Properties predicted by machine learning (not simulated directly)

Formula, Symmetry, Case, Method, Remark, Result
glassy Sc0.85La0.15O0.4N0.74, -, -, ML-r2SCAN, a learned potential made the glass, static dielectric constant ε0 25
Pd8GaSi2, I-42d, -, ML-r2SCAN, -, bulk elastic modulus 172 GPa
N8Tc, I4/mmm, (001) surface, ML-r2SCAN, -, workfunction 4.9 eV
ordered ZnTe0.5Se0.5, R3m, -, ML-r2SCAN, -, effective mass of holes 0.5 mₑ